According to ML-r²SCAN+rVV10, KCrAs<sub>2</sub>OSe<sub>6</sub> [#5] has an effective mass of a hole (m*<sub>h</sub>) of 2.13 m0.

At the ML-DFT (r2SCAN) level, BaGeO2(OH)2 [Cc] shows an effective mass of a hole (m*<sub>h</sub>) of 8.3 m0.

According to ML-r²SCAN+rVV10, InSiS3 [P3] has an effective mass of a hole (m*<sub>h</sub>) of 1.64 m0.

At the ML-r²SCAN+rVV10 level, Cs2MnI4 [P21] shows an effective mass of a hole (m*<sub>h</sub>) of 3.9 m0.

According to ML-DFT (r2SCAN), cesium iridium telluride (CsIr<sub>3</sub>Te<sub>8</sub>) [#2] has an effective mass of a hole (m*<sub>h</sub>) of 0.78 m0.

According to ML-r²SCAN+U, TiMn7In7CoO24 [P21] has an effective mass of a hole (m*<sub>h</sub>) of 3.17 m0.

According to ML-DFT (r2SCAN), CsCaTlIn2S5 [Cmcm] has an effective mass of a hole (m*<sub>h</sub>) of 1.18 m0.

According to ML-r²SCAN+rVV10, C<sub>20</sub>H<sub>16</sub>Cu<sub>2</sub>N<sub>10</sub>O<sub>16</sub> [#2] has an effective mass of a hole (m*<sub>h</sub>) of 15.2 m0.

At the ML-DFT (r2SCAN) level, Cs₂F₆NaRh [Fm-3m, no. 225] shows an effective mass of a hole (m*<sub>h</sub>) of 22.5 m0.

At the ML-DFT (r2SCAN) level, barium rhodium oxide (Ba<sub>3</sub>Rh<sub>2</sub>O<sub>9</sub>) [#167] shows an effective mass of a hole (m*<sub>h</sub>) of 5.0 m0.

According to ML-DFT (r2SCAN), Ga₃H₁₂Li₂Rb [P6₂22, no. 180] has an effective mass of a hole (m*<sub>h</sub>) of 2.57 m0.

At the ML-DFT (r2SCAN) level, zinc gallium oxide (Zn<sub>6</sub>Ga<sub>2</sub>O<sub>9</sub>) [#162] shows an effective mass of a hole (m*<sub>h</sub>) of 1.83 m0.